Calculated results with some random noise added

4H-SiC, C_Si-V_Si pair; approximate HSE06 (remark: C_Si–v_Si(+1) can rearrange into a lower defect; C_Si–v_Si can rearrange into a lower defect; v_Si can rearrange into a lower defect); binding energy for C_Si(0) + v_Si(0) + h⁺ → C_Si–v_Si(+1) 0.78 eV